## GeI2 (germanium(II) iodide) in P-3m1
ML-HSE06 results
refractive index: 2.68

## SnCeInO6 in P-31c
ML-HSE06 results
refractive index: 2.14

## GdO2H2Cl in P21/m
ML-HSE06 results
refractive index: 1.80

## Ta4Zr3Ca4Si9O38 in P-1
ML-HSE06 results
refractive index: 1.80

## WNd2SrO7 in P21/c
ML-HSE06 results
refractive index: 2.03

## PtFr2F6 in P-3m1
ML-HSE06 results
refractive index: 1.555

## SnZnBi2O6 in P21/c
ML-HSE06, of the electrons alone, at long wavelengths results
refractive index: 2.33

## CrSrF5 in C2/c
ML-HSE06 results
refractive index: 1.450

## NpCsO3 in Pm-3m
ML-r²SCAN+U and HSE06 results
refractive index: 2.12

## Sr2BaPo2 in P-3m1
ML-HSE06 results
refractive index: 2.70

## VTl3Sc4Sr6O19 in P-1
ML-r2SCAN results
refractive index: 2.25

## CaSr2As2 in Cmc21
ML-HSE06 results
refractive index: 2.61

## WBaRa2O6 in Fm-3m
ML-HSE06, of the electrons alone, at long wavelengths results
refractive index: 1.99

## CoFe3Cr8O16 in P2/c
ML-HSE06 results
refractive index: 2.23

## Re2W2Ca2NaKO16 in P2
ML-r2SCAN results
refractive index: 1.84

## CuNa5F8 in I-4
ML-r²SCAN and HSE06 results
refractive index: 1.441

## AlLaF6 in Fm-3m
ML-r²SCAN+U and HSE06 results
refractive index: 1.370

## C10H18MnN4O10 in C2/m
ML-HSE06 results
refractive index: 1.597

## Cr4GaLiSe8 in F-43m
ML-HSE06 results
refractive index: 2.99

## Sr3Ge2VS9 in P1
ML-r²SCAN+U and HSE06 results
refractive index: 2.29

## Pb2SnO4 (lead orthostannate) in Pnma
ML-HSE06 results
refractive index: 2.24

## Zr2P4O11F6 in P21/m
ML-r²SCAN+rVV10 and HSE06 results
refractive index: 1.531

## Ba3CaSnO6 in R-3c
ML-r2SCAN results
refractive index: 1.96

## LaCa4Se3S3 in P1
ML-r²SCAN, of the electrons alone, at long wavelengths results
refractive index: 2.42

## Zr2N2Te in P63/mmc
ML-r2SCAN results
refractive index: 3.21

## FrBr3 in Pnma
ML-r²SCAN and r²SCAN+rVV10 results
refractive index: 1.89

## FeCaO2 in P42/mnm
ML-HSE06 results
refractive index: 2.07

## Tl3SbSe3 in R3m
ML-HSE06 results
refractive index: 3.23

## Mn(HSO4)2 (manganese(II) bisulfate) in P21/c
ML-HSE06 results
refractive index: 1.530

## V2NiSe2O10 in P-1
ML-HSE06 results
refractive index: 2.17

## Ca2Ga2Se3S2 in P-3m1
ML-HSE06 results
refractive index: 2.34

## NiCdSrH6O6 in P1
ML-HSE06, on the structure from r²SCAN+U, of the electrons alone, at long wavelengths results
refractive index: 1.70